Estimates, from a fitted model

ML-estimated energy of formation [eV/atom]
BaI3Br = -1.42
NaSmF4 = -3.99
CeIn2 = -0.57
YbSCl = -2.39
NbH5 (space group C2/m) = 0.05
CeB2 = -0.70
Ce3MgTa6S12 = -1.52
S2Cl = -0.17
Rh3O8 = -0.60
Cs4NaYHgCl10 = -2.15
Rb3P (space group P63cm) = -0.35
ZnTiN2 = -1.03
MgCd2Sn3Cl12 = -1.31
Ca2Al3In9O20 = -2.42
Al1.85Cu0.15Nb = -0.42
K4CdBr6 = -1.80